Properties predicted by machine learning for materials that may not exist (not first-principles results):

[ML-GW (G₀W₀@r2SCAN)] LiAl7O2N6 (Pmc21): estimated VBM–CBM gap = 6.29 eV
[ML-HSE06] Zn2BeO3 (Cmc21): estimated VBM–CBM gap = 4.00 eV
[ML-HSE06] Li2UTaBO8 (P-1): estimated VBM–CBM gap = 4.08 eV
[ML-HSE06] RbYMnSe3 (P-1): estimated VBM–CBM gap = 2.93 eV
[ML-G0W0 with spin-orbit coupling] RbTaOCl4 (C2): estimated VBM–CBM gap = 5.40 eV
[ML-HSE06] Ta3VTe8 (I-4m2): estimated VBM–CBM gap = 0.00 eV
[ML-HSE06] LiIn4BiSeS7 (C2/c): estimated VBM–CBM gap = 1.49 eV
[ML-HSE06] Tl2Ag2GeSb4 (P2/c): estimated VBM–CBM gap = 0.00 eV
[ML-HSE06] Be2HgS3 (Cc): estimated VBM–CBM gap = 3.15 eV
[ML-HSE06] CuSiSTe (I212121): estimated VBM–CBM gap = 1.49 eV
[ML-HSE06] SiSn4Sb6 (P4/mmm): estimated VBM–CBM gap = 0.00 eV
[ML-HSE06] Rb3VSe4 (I-43m): estimated VBM–CBM gap = 2.10 eV
[ML-HSE06] Sr2NiAuIn4 (Amm2): estimated VBM–CBM gap = 0.00 eV
[ML-HSE06] Ta3SeICl6 (P3m1): estimated VBM–CBM gap = 1.58 eV
[ML-HSE06] H2Si2O3 (Pnnm): estimated VBM–CBM gap = 7.87 eV
[ML-HSE06] BaCoF6 (C2/m): estimated VBM–CBM gap = 3.66 eV